Machine-learning estimates, not calculations

Crystal; Functional; Remark; Work of separation per unit area [J/m²]
P63/mmc Nb4AlC3 (0001)/Pnma YCrO3 (110) stack; ML-estimated r2SCAN+rVV10; this method failed a lab check: work of separation; 2.7
P6/mmm SrAg5(0001) on P63/mmc Mg(0001); ML-estimated r2SCAN+rVV10; -; 1.74